Approximate values from a learned model for possibly hypothetical materials (not calculations):

Mg2SiSn2Pt4Rh3 in P6_3/mmc | ML-r2SCAN meta-GGA | formation energy: -0.7 eV per atom
In6LiRb2AsO13 in Cmc2_1 | ML-r2SCAN+U+rVV10 | formation energy: -1.8 eV per atom
LaRh2/CdZnTe2(001) | ML-r2SCAN meta-GGA | interface energy: -0.2 J/m²
GeTe (germanium monotelluride) in Pnma, Sb-on-Ge substitution | ML-HSE06 hybrid DFT (remark: further charges may be stable) | transition level above valence band (0/-1): 0.5 eV
CoNi3SnGe2 in P2/m | ML-r2SCAN meta-GGA | formation energy: -0.2 eV per atom
P63/mmc Mg(0001) on R-3m PtCoO2(0001) | ML-r2SCAN+rVV10 (remark: this method failed a lab check) | work of separation: 5.6 J/m²
intermetallic Ni2Cu2Zn3In in P4/mmm, (110) face | ML-RPBE | adsorption energy of H by RPBE: -0.2 eV
GaPO4 (gallium orthophosphate) in P3_121, O self-interstitial | ML-HSE06 hybrid DFT (remark: further charges may be stable) | transition level above valence band (+1/0): 1.6 eV